Estimated by a model fitted to DFT

Task: estimate the estimated r2SCAN+rVV10 result for orthorhombic Sc<sub>2</sub>Te<sub>3</sub>(001)/rhombohedral NaYS<sub>2</sub>(10-14).
Answer: work of separation 0.48 J/m²

Task: estimate the estimated r2SCAN+rVV10 result for P63/mmc PdTe(10-11) on Pnma TlAgTe(100) (remark: this method failed a lab check: work of separation).
Answer: work of separation 0.65 J/m²

Q: What does estimated r2SCAN+rVV10 give for tetragonal V<sub>8</sub>N(110)/tetragonal CoPt(100)?
A: The work of separation is 5.24 J/m².

Task: estimate the estimated r2SCAN+rVV10 result for cubic Ir(100)/orthorhombic ScAlN<sub>2</sub>(010) [wurtzite (10-10)] (remark: this method failed a lab check: work of separation).
Answer: work of separation 3.19 J/m²

Q: What does estimated r2SCAN+rVV10 give for Pb(111) on SrF2(111) (fluorite structure) (remark: this method failed a lab check: a work of adhesion's change between two substrates)?
A: The work of separation is 0.25 J/m².

Task: estimate the estimated r2SCAN+rVV10 result for rhombohedral Ti<sub>8</sub>C<sub>5</sub>(0001)/inverse perovskite Ti<sub>3</sub>AlN(111).
Answer: work of separation 5.9 J/m²

Q: What does estimated r2SCAN+rVV10 give for hexagonal ZrNi<sub>3</sub>(10-10)/orthorhombic AgCuS(100) (remark: this method failed a lab check: work of separation)?
A: The work of separation is 2.47 J/m².

Task: estimate the estimated r2SCAN+rVV10 result for Fm-3m Yb(110) on Pnma CaTiO3(010) (remark: this method failed a lab check: work of separation).
Answer: work of separation 2.2 J/m²

Task: estimate the estimated r2SCAN+rVV10 result for β-Co(110)/body-centered cubic V(110).
Answer: work of separation 5.6 J/m²

Task: estimate the estimated r2SCAN+rVV10 result for tetragonal Ti<sub>2</sub>N(111)/WC-type ZrTe(10-10).
Answer: work of separation 1.75 J/m²

Task: estimate the estimated r2SCAN+rVV10 result for P63/mmc Zr(10-11) on Pm-3m TiRu(110).
Answer: work of separation 4.15 J/m²

Task: estimate the estimated r2SCAN+rVV10 result for R-3c Ni3C(10-14) on F-43m CuBr(110) (remark: this method failed a lab check: work of separation).
Answer: work of separation 1.62 J/m²

Task: estimate the estimated r2SCAN+rVV10 result for tetragonal CoSn<sub>2</sub>(100)/rhombohedral Bi(01-12).
Answer: work of separation 0.88 J/m²

Q: What does estimated r2SCAN+rVV10 give for hexagonal Dy(0001)/cubic Yb(100)?
A: The work of separation is 1.67 J/m².

Q: What does estimated r2SCAN+rVV10 give for tetragonal Cr<sub>5</sub>B<sub>3</sub>(101)/H-phase Ti<sub>2</sub>AlN(0001)?
A: The work of separation is 5.62 J/m².

Q: What does estimated r2SCAN+rVV10 give for cubic TaC(100)/orthorhombic CuSe<sub>2</sub>(101)?
A: The work of separation is 1.24 J/m².

Task: estimate the estimated r2SCAN+rVV10 result for Fd-3m LuRh2(111) on C2/c CaAl4O7(100) (remark: this method failed a lab check: work of separation).
Answer: work of separation 1.78 J/m²

Q: What does estimated r2SCAN+rVV10 give for 1T-PtTe<sub>2</sub>(0001)/hexagonal YCu<sub>5</sub>(10-10)?
A: The work of separation is 1.7 J/m².

Task: estimate the estimated r2SCAN+rVV10 result for tetragonal AgAlSe<sub>2</sub>(103)/cubic CuI(110).
Answer: work of separation 0.37 J/m²

Task: estimate the estimated r2SCAN+rVV10 result for tetragonal Sr<sub>2</sub>Nb<sub>5</sub>O<sub>9</sub>(001)/trigonal La<sub>2</sub>O<sub>2</sub>Se(01-11) (remark: this method failed a lab check: work of separation).
Answer: work of separation 1.24 J/m²

Q: What does estimated r2SCAN+rVV10 give for body-centered cubic Mo(110)/fcc Cu(111)?
A: The work of separation is 4.15 J/m².

Task: estimate the estimated r2SCAN+rVV10 result for tetragonal Mn<sub>2</sub>Au(103)/D0a Cu<sub>3</sub>Al(001).
Answer: work of separation 2.75 J/m²

Q: What does estimated r2SCAN+rVV10 give for tetragonal Ti<sub>5</sub>Se<sub>4</sub>(110)/TiSi<sub>2</sub>(010) [Cmcm]?
A: The work of separation is 2.06 J/m².

Q: What does estimated r2SCAN+rVV10 give for cubic NiAl(110)/cubic ZrRu(110)?
A: The work of separation is 3.77 J/m².